Surrogate-model predictions

When palladium (111) on top of magnesium tungstate (010) (wolframite structure) is calculated with surrogate r2SCAN+rVV10 (remark: this method failed a lab check: a work of adhesion's change between two substrates), the ideal work of separation is 0.89 J/m².